Approximate values: calculated results with some random noise added.

According to approximate HSE06 hybrid DFT, the binding energy for n-type limit, EF = Ec (positive = bound) for a complex of a Nb-on-Hf substitution and F at an interstitial site in monoclinic hafnium oxide (P2₁/c) (remark: Nb_Hf–F_i can rearrange into a lower defect; F_i can rearrange into a lower defect) equals about 0.14 eV.
The entry for H as an interstitial at the interface of InAs on GaSb(001) (1.33×10¹⁴ per cm²) records the approximate r2SCAN meta-GGA E_seg (relative to bulk InAs) as about -0.07 eV.
Q: What is the approximate r2SCAN meta-GGA binding energy for (Ge(Al)-La(Al))⁻¹ from Ge(Al)⁻¹ + La(Al)⁰ (positive = bound) for a complex of a Ge-on-Al substitution and a La-on-Al substitution in corundum (alumina)? A: 0.71 eV.
The predicted ΦBp for Cd₂SeTe(001) covered by VPt₂ (remark: this method failed its lab check), using approximate r2SCAN with HSE06 band edges, is 0.5 eV.
Turning to a complex of a Cl-on-O substitution and a Ta-on-Zr substitution in monoclinic zirconia, the approximate r2SCAN meta-GGA charge-state transition level (+2/+1) referenced to the VBM amounts to 3.7 eV.
Entry for largely disordered BeW on amorphous Al2O3 with 7 O/nm² between them (remark: a learned potential made the glass): approximate r2SCAN meta-GGA unrelaxed work of separation = about 1.35 J/m².
The value we adopt for the approximate HSE06 hybrid DFT binding energy for neutral defects (positive = bound) of Sr on La's site next to a vacancy of Al in rhombohedral LaAlO3 (R-3c) (remark: the host may rearrange around Sr_La–v_Al(0)) is 1.2 eV.
Result for selenium replacing germanium or silicon at the interface of Si₀.₅Ge₀.₅ grown on (001)-oriented germanium (areal density 1.55 × 10¹⁴ cm⁻²) (remark: the alloy is an ordered stand-in), approximate r2SCAN meta-GGA level, site energy when replacing germanium in the second atomic layer of Si₀.₅Ge₀.₅, with the main interface site taken as zero: about -0.04 eV.
[approximate HSE06 hybrid DFT] The charge-state transition level (0/−1) referenced to the VBM for Zn on Si's site next to interstitial F in diamond cubic Si (Fd-3m) is 0.66 eV.
The energy change on segregation from the bulk for the In_Si defect with 2 Ge and 2 Si in its coordination shell at site 1 in plane 3 of the Si₀.₅Ge₀.₅/a-Ti₀.₅₀(Si,Ge)0.50 junction (wide sample 1), according to approximate r2SCAN (VASP, relaxed, k points: 4), is about -0.26 eV.
The predicted binding energy for EF = Ev + Eg/2 (positive = bound) for a complex of a missing Ge atom and a missing O atom in rutile germanium dioxide (remark: v_Ge–v_O can rearrange into a lower defect; v_Ge can rearrange into a lower defect), using approximate HSE06 hybrid DFT, is about 4.39 eV.
